Calculated results with some random noise added

approximate HSE06 predicts that a vacancy on the O sublattice paired with N incorporated on the O sublattice in HfSiO4 (I4_1/amd) has a transition level above valence band (+3/+2) of 1.62 eV.
approximate HSE06 predicts that In on Hf's site next to Mg on Hf's site in monoclinic HfO2 (P21/c) (remark: the host may rearrange around In_Hf–Mg_Hf(+2); the host may rearrange around In_Hf–Mg_Hf(+1)) has a transition level above valence band (+2/+1) of 0.72 eV.
approximate HSE06 predicts that Mn incorporated on the Ga sublattice paired with C incorporated on the N sublattice in wurtzite GaN (P6_3mc) has a transition level above valence band (0/-1) of 1.25 eV.
approximate HSE06 gives a vacancy on the O sublattice paired with F incorporated on the O sublattice in cubic Sc2O3 (Ia-3) a transition level above valence band (+2/+1) of 3.83 eV.